# Predictions of a model fitted to DFT for possibly hypothetical materials

ML-r2SCAN meta-GGA gives Ti3Zn2V4 (space group C2/m) a sound velocity vT (shear mode) of 2.94 km/s.
ML-r2SCAN meta-GGA gives Sc2Cu2Zn3 (space group No. 166) a sound velocity vT (shear mode) of 2.42 km/s.
ML-r2SCAN meta-GGA gives BaSrZnGe (space group F-43m) a sound velocity vT (shear mode) of 2.17 km/s.
ML-r2SCAN meta-GGA gives Ca3Sc2Al5Au16 (space group No. 123) a sound velocity vT (shear mode) of 1.63 km/s.
ML-r2SCAN meta-GGA predicts that Co3Cu11Ni3Pt (space group No. 123) has a sound velocity vT (shear mode) of 2.59 km/s.
ML-r2SCAN meta-GGA predicts that Ni4ZrAl (space group Cmmm) has a sound velocity vT (shear mode) of 3.16 km/s.
ML-r2SCAN meta-GGA gives La2GaAs7 (space group No. 99) a sound velocity vT (shear mode) of 2.13 km/s.
ML-r2SCAN+rVV10 gives Ba2ZnSbP (space group Cmc21) a sound velocity vT (shear mode) of 2.07 km/s.